The following values are all machine-learning estimates of the named functional's results, rather than calculations or measurements. Some random noise has been added.

For the segregation energy (minimum dopant energy over interface sites minus its energy within the semiconductor) of substitutional C at the boundary between Ge(001) and a film of amorphous La0.6Al0.4O1.5 (remark: an idealized interface; a learned potential made the glass), ML-predicted r2SCAN yields -1.1 eV.
If you need the segregation energy for interstitial Cl sitting between the Mg film and the Si(001) surface (remark: an idealized interface), ML-predicted r2SCAN gives -3.35 eV.
The binding energy (energy released when two neutral defects form a neutral pair) for a single Mg atom replacing Ge in the first coordination shell of Ca on the Ge sublattice in quartz-type GeO2, according to ML-predicted HSE06, is 2.3 eV.
For a system consisting of Li on the Cu sublattice paired with the Hf_i defect at nearest-neighbour distance in Cu2O (remark: all defects neutral), the ML-predicted HSE06 pairwise binding energy is 0.7 eV.
Within the ML-predicted r2SCAN approximation, the relaxed separation work (lower of the values for leaving the impurity on the film or on the substrate) for the Ta(110)/ZrO2-ended cubic perovskite-type BaZrO3(001) interface after the addition of S at a dose of 7.1e14 cm^-2 (remark: not checked against measurements) takes the value 0.50 J/m2.
For a system consisting of a pair of adjacent defects in TiO2 (P42/mnm) comprising Cu substituting for Ti and interstitial Cu (remark: all defects neutral), the ML-predicted HSE06 defect-defect binding energy is about 3.1 eV.
The predicted neutral-pair binding energy (positive when the pair is more stable than its separate neutral parts) for the nearest-neighbour configuration of Hf at a site normally held by Ti and a single Ru atom replacing Ti in TiO2 (I41/amd), using ML-predicted HSE06, is about 0.6 eV.
What does ML-predicted r2SCAN give for the work of separation (relaxed, with the impurity staying on whichever surface gives the lower energy) of the TiN(001)-on-C49-type TiSi2(001) interface carrying 6.3 C atoms per square nanometre (remark: not checked against measurements)? 0.5 J/m2.
Going by ML-predicted r2SCAN+rVV10, the interfacial work of separation (both surfaces relaxed, impurity retained by the one that binds it more strongly) for a film of Sn(100) on TaN(10-10) (tungsten carbide structure) with 1.3e15 Cl atoms per square centimetre at the interface (remark: this method has passed no lab check, and failed one on pairs that react) should be 1.0 J/m2.
When one Cu atom in an interstitial position trapped by the vacancy-dopant cluster GaV in germanium (remark: all defects neutral) is treated with ML-predicted HSE06, the stepwise interstitial binding energy is 3.2 eV.
We consider a complex of Y substituting for Si and a single Mo interstitial at nearest-neighbour separation in Si (Fd-3m), for which the ML-predicted HSE06 complex binding energy (sum of the two neutral formation energies minus that of the neutral pair) is 2.6 eV.
